Machine-learning estimates, not calculations

[ML-predicted r²SCAN+rVV10] PrPt₂ (110) [Fd-3m] grown on V₃S (100) [I-42m]: W_sep = 3.4 J m-2
[ML-predicted r²SCAN+rVV10] HfW₂ (111) [Fd-3m] grown on Ta (110) [Im-3m]: W_sep = 6.1 J m-2